Surrogate-model predictions

formula  symmetry  case  method  result
hafnium oxide  Pca2$_1$  complex formed by substitutional phosphorus on the hafnium site and substitutional silicon on the hafnium site (P$_{Hf}$–Si$_{Hf}$)  surrogate hybrid DFT (HSE06)  binding energy (positive if they attract) (P_Hf(+1) + Si_Hf(+1) + h⁺ → P_Hf–Si_Hf(+3)) 0.9 eV
h-boron nitride  -  complex formed by substitutional sodium on the boron site and substitutional oxygen on the nitrogen site (Na$_{B}$–O$_{N}$)  estimated hybrid DFT (HSE06)  binding energy (positive if they attract) (Na_B(-1) + O_N(+1) → Na_B–O_N(0)) 3.86 eV
β-Si3N4  P63/m  C on N's site next to S on N's site  ML-hybrid DFT (HSE06)  binding energy (positive if they attract) (C_N(-1) + S_N(-1) → C_N–S_N(-2)) -0.23 eV
alpha-calcium fluoride  -  complex formed by substitutional copper on the calcium site and substitutional sodium on the calcium site (Cu$_{Ca}$–Na$_{Ca}$)  ML-predicted hybrid DFT (HSE06)  binding energy (positive if they attract) (Cu_Ca(-3) + Na_Ca(-1) → Cu_Ca–Na_Ca(-4)) -0.9 eV
antiferrodistortive strontium titanate  -  complex formed by substitutional arsenic on the strontium site and substitutional arsenic on the strontium site (As$_{Sr}$–As$_{Sr}$)  ML-hybrid DFT (HSE06)  binding energy (positive if they attract) (between neutral defects) 0.79 eV
hexagonal La2O3  P-3m1  Ga on La's site next to interstitial Fe  surrogate hybrid DFT (HSE06)  binding energy (positive if they attract) (between neutral defects) 0.76 eV
α-alumina  R$\bar{3}$c  complex formed by substitutional fluorine on the oxygen site and substitutional tellurium on the oxygen site (F$_{O}$–Te$_{O}$)  estimated hybrid DFT (HSE06)  binding energy (positive if they attract) (between neutral defects) 0.89 eV
zincblende SiGe  -  complex formed by substitutional phosphorus on the germanium site and substitutional vanadium on the silicon site, atomically ordered alloy  ML-hybrid DFT (HSE06)  binding energy (positive if they attract) (P_Ge(+1) + vanadium_Si(0) → P_Ge–vanadium_Si(+1)) 0.35 eV